Task: estimate the ML-r2SCAN+rVV10 result for Rb3AuO(100) [Pm-3m]/CaF2(110) [Fm-3m] (remark: this method failed a lab check).
Answer: W_sep 0.7 J/m^2

Task: estimate the ML-r2SCAN+rVV10 result for TiO2(100) [P42/mnm]/CuInSe2(110) [I-42d] (remark: this method failed a lab check).
Answer: W_sep 0.4 J/m^2

Task: estimate the ML-r2SCAN+rVV10 result for NaCl(100) [Fm-3m]/ScAlN2(010) [Pmc21] [wurtzite (10-10)] (remark: this method failed a lab check).
Answer: W_sep 0.8 J/m^2

Task: estimate the ML-r2SCAN+rVV10 result for Al(111) [Fm-3m]/LaTaO4(100) [P21/c] (remark: this method failed a lab check).
Answer: W_sep 0.9 J/m^2

Task: estimate the ML-r2SCAN+rVV10 result for Ge2Sb2Te5(0001) [P-3m1]/BaSrTi2O6(110) [I4mm] [perovskite (100)] (remark: this method failed a lab check).
Answer: W_sep 0.4 J/m^2

Task: estimate the ML-r2SCAN+rVV10 result for Fe3Si(111) [Fm-3m]/P(010) [Cmce] (remark: this method failed a lab check).
Answer: W_sep 2.8 J/m^2

Task: estimate the ML-r2SCAN+rVV10 result for P42/mnm MgH2(110) on C2/c LaNbO4(010) (remark: this method failed a lab check).
Answer: W_sep 0.8 J/m^2

Task: estimate the ML-r2SCAN+rVV10 result for ScPt3(110) [Pm-3m]/ZnAl2O4(100) [Fd-3m] (remark: this method failed a lab check).
Answer: W_sep 2.7 J/m^2

Task: estimate the ML-r2SCAN+rVV10 result for TaSi2(0001) [P6422]/PbSe(110) [Fm-3m] (remark: this method failed a lab check).
Answer: W_sep 1.4 J/m^2

Q: What does ML-r2SCAN+rVV10 give for AuSn(0001) [P63/mmc]/BaMg2As2(0001) [P-3m1] (remark: this method failed a lab check)?
A: The W_sep is 1.3 J/m^2.

Task: estimate the ML-r2SCAN+rVV10 result for Sr2ZnN2(001) [I4/mmm]/Sr3V2O8(0001) [R-3m] (remark: this method failed a lab check).
Answer: W_sep 1.1 J/m^2

Q: What does ML-r2SCAN+rVV10 give for Pm-3n W(100) on P-3m1 CaMg2Sb2(0001) (remark: this method failed a lab check)?
A: The W_sep is 2.3 J/m^2.

Q: What does ML-r2SCAN+rVV10 give for Sn(110) [I41/amd]/Au(111) [Fm-3m] (remark: this method failed a lab check)?
A: The W_sep is 1.7 J/m^2.

Task: estimate the ML-r2SCAN+rVV10 result for Na2PtO2(001) [Immm]/Cu2O(111) [Pn-3m] (remark: this method failed a lab check).
Answer: W_sep 1.0 J/m^2

Q: What does ML-r2SCAN+rVV10 give for P63mc CdSe(10-10) on Pm-3n Nb3Sn(100), fit 3 (remark: this method failed a lab check)?
A: The W_sep is 2.0 J/m^2.

Task: estimate the ML-r2SCAN+rVV10 result for NbN(100) [Fm-3m]/Ti2AlN(0001) [P63/mmc] (remark: this method failed a lab check).
Answer: W_sep 3.8 J/m^2